# Values estimated by a neural network for known or invented materials (not first-principles results)

Mg5Pt5La2 (Pmmm)
functional: ML-r2SCAN meta-GGA
resistivity–mean free path product along the best axis: 11 ×10⁻¹⁶ Ω m²